According to ML-r2SCAN+rVV10, without spin-orbit coupling, averaged at 300 K, over all directions, Cs1 O4 Ti1 Y1 [Pca21, no. 29] has a ⟨m_h*⟩ of 4.3 mₑ.
At the ML model of a dielectric-dependent hybrid + SOC level, SrZr0.25Ti0.75O3/KTaO3 on SrTiO3(001) (remark: this method failed a lab check) shows a band offset VBM(SrZr0.25Ti0.75O3) − VBM(KTaO3) of 0.25 eV.